Estimates, from a fitted model

For each compound: ML-estimated formation enthalpy [eV per atom]; ML-estimated volume per atom V₀ [Å³ per atom]; ML-estimated bulk modulus [gigapascals]; ML-estimated indentation hardness [GPa]; ML-estimated modulus of rigidity [GPa]
Zn$_{3}$H$_{8}$I$_{2}$O$_{12}$, -1.0, 11.02, 30, 2.29, 15.9
CaNbBr$_{2}$, -1.5, 26.4, 36, 1.79, 18.0
orthorhombic Ta$_{3}$Ti$_{2}$ (Pnma), -0.03, 17.94, 150, 4.21, 38.9
AgAl$_{2}$Cu, -0.12, 15.44, 100, 4.06, 45.3
Cs$_{7}$La$_{2}$ICl$_{12}$, -2.4, 41.0, 15, 0.62, 6.6
Na$_{3}$MoAs$_{3}$, -0.41, 24.6, 24, 2.24, 12.7
ordered Cs$_{1.5}$Rb$_{0.5}$MoO$_{4}$, -2.2, 21.9, 24, 1.56, 10.7
Mg$_{2}$Si$_{3}$, -0.05, 19.29, 66, 4.69, 33.2
Al$_{3}$V$_{5}$, -0.24, 14.37, 140, 5.7, 72
BaGe$_{2}$EuO$_{6}$, -2.6, 15.12, 80, 6.7, 41.3
bismuth selenochloride, -0.67, 27.4, 30, 0.79, 12.7
Co$_{3}$Sb$_{2}$Rh$_{2}$, -0.23, 14.49, 160, 4.72, 58
Ca6Nb6O25Si2, -3.2, 12.57, 130, 7.3, 53
SmSeF, -3.1, 19.26, 90, 4.00, 47.2
Gd$_{5}$N$_{3}$, -1.4, 19.21, 100, 4.98, 47.7
CsMgBF$_{6}$, -3.4, 15.13, 27, 2.41, 16.5
GeO, -1.4, 15.04, 40, 3.52, 32.5
Zr$_{2}$AsS$_{10}$, -0.9, 23.6, 21, 1.97, 14.2
La2TiS5, -2.1, 21.5, 73, 3.09, 37.4
CsCuWIO$_{7}$, -1.5, 15.92, 44, 3.71, 23.8
La3Mo2P7, -1.1, 20.5, 100, 5.8, 52
RbAlH4, -0.29, 17.65, 10, 1.11, 6.3
YbBi, -0.9, 30.9, 56, 1.39, 21.1
tetragonal Sb$_{2}$Si (I4/mmm), 0.00, 24.8, 54, 2.93, 27.6
K$_{2}$PdBr$_{0.7}$Cl$_{3.3}$, -1.6, 29.7, 14, 0.79, 8.1
Li$_{3}$Si$_{2}$, -0.24, 15.81, 41, 4.02, 29.0
GaB$_{2}$Cu, 0.02, 10.61, 140, 10.7, 80
PtGa$_{3}$, -0.47, 16.81, 120, 4.49, 44.4
Ga$_{2}$Mn$_{2}$S$_{3}$Se$_{2}$, -0.9, 21.0, 45, 2.37, 22.8
BaH$_{12}$Br$_{2}$O$_{6}$, -1.3, 11.91, 21, 0.72, 10.0
Sn0.9B0.1, -0.02, 25.2, 54, 1.57, 17.9
monoclinic Li$_{2}$CrSe$_{4}$ (P2$_{1}$/c), -0.79, 22.7, 23, 1.57, 10.3